ML-DFT-r2SCAN predicts that the Ti-Cu-Ga compound Ti$_6$CuGa (P$\bar{4}$m2) has an estimated band-gap energy of 0.0 eV.
ML-DFT-r2SCAN gives LaNb$_6$Si$_5$W$_2$C$_4$ (P$\bar{4}$m2) an estimated band-gap energy of 0.0 eV.